Surrogate-model predictions

D8m V5Si3 (100)/tetragonal CoPt (001) by estimated r²SCAN+rVV10 => W_sep 4.99 J/m^2
Fm-3m Co(100) on Cmcm Pd3Te2(010) by estimated r²SCAN+rVV10 => W_sep 2.71 J/m^2